These calculated values have been blurred a little, so none is exact

Crystal & Space group & Case & Method & Binding energy (positive if they attract) (Nb_Hf(+1) + Y_Hf(0) → Nb_Hf–Y_Hf(+1)) [eV] \\
\hline
monoclinic HfO₂ & P2₁/c, No. 14 & yttrium incorporated on the hafnium sublattice neighboring niobium incorporated on the hafnium sublattice & approximate HSE & 0.06 \\